Zr2TiBi (P4/mmm, #123) was studied in ML-r2SCAN meta-GGA, where its heat of formation equals -0.24 eV atom⁻¹.

Y2Pd2Ga (C2/c) was studied in ML-r2SCAN meta-GGA, where its heat of formation equals -0.90 eV atom⁻¹.

Nb3W4Cr (P4/mmm, #123) was studied in ML-r2SCAN meta-GGA, where its heat of formation equals 0.04 eV atom⁻¹.

Within ML-r2SCAN meta-GGA, Li3As10C10Br (P321, #150) is found to have a heat of formation of -0.10 eV atom⁻¹.

Within ML-r2SCAN meta-GGA, SbO2(OH) (P-1, #2) is found to have a heat of formation of -1.30 eV atom⁻¹.

Within ML-r2SCAN meta-GGA, Al4AsS8 (F-43m, #216) is found to have a heat of formation of -0.84 eV atom⁻¹.

Within ML-r2SCAN meta-GGA, V5Ga2Sm (Fmmm, #69) is found to have a heat of formation of -0.21 eV atom⁻¹.

Within ML-r2SCAN meta-GGA, Li4Cu2SiAg2Pt (P-3m1, #164) is found to have a heat of formation of -0.26 eV atom⁻¹.

Within ML-r2SCAN meta-GGA, HfSc8Ti16Mn7 (P-3m1, #164) is found to have a heat of formation of 0.02 eV atom⁻¹.

Ba3Tb2O5Br2 (R-3m) was studied in ML-r2SCAN meta-GGA, where its heat of formation equals -3.21 eV atom⁻¹.

Within ML-HSE06 hybrid DFT, SrBe3Se4 (R3m, #160) is found to have a heat of formation of -1.09 eV atom⁻¹.

Within ML-r2SCAN meta-GGA, Nb5Sn4 (Pnma, #62) is found to have a heat of formation of -0.11 eV atom⁻¹.

Within ML-r2SCAN meta-GGA, Ba2Ag2AsP (P-6m2, #187) is found to have a heat of formation of -0.94 eV atom⁻¹.

Within ML-r2SCAN meta-GGA, Pt2AuO6 (P42/mnm, #136) is found to have a heat of formation of -0.39 eV atom⁻¹.

Ba3La3Ti4TaO18 (R3m) was studied in ML-r2SCAN meta-GGA, where its heat of formation equals -3.51 eV atom⁻¹.

YbCo2Ga9 (C2/m, #12) was studied in ML-r2SCAN meta-GGA, where its heat of formation equals -0.28 eV atom⁻¹.

Within ML-r2SCAN meta-GGA, La2Sc5In7Sn2Rh5 (R3m, #160) is found to have a heat of formation of -0.76 eV atom⁻¹.

Within ML-r²SCAN0, Zn16Sr15MoO48 (P-1, #2) is found to have a heat of formation of -1.86 eV atom⁻¹.

Ba5PN5 (C2/m) was studied in ML-r²SCANh, where its heat of formation equals -0.87 eV atom⁻¹.

Rh2P (Fm-3m) was studied in ML-r2SCAN meta-GGA, where its heat of formation equals -0.84 eV atom⁻¹.

Within ML-r2SCAN meta-GGA, chromium dinitride (P-6m2, #187) is found to have a heat of formation of -0.30 eV atom⁻¹.

Ba6Au2Al (Fmmm) was studied in ML-r²SCAN+rVV10, where its heat of formation equals -0.39 eV atom⁻¹.

Within ML-r2SCAN meta-GGA, Y3ScMn4Pd3Rh (P4/mmm) is found to have a heat of formation of -0.55 eV atom⁻¹.

IrWSe4 (Cm, #8) was studied in ML-r²SCAN+rVV10, where its heat of formation equals -0.47 eV atom⁻¹.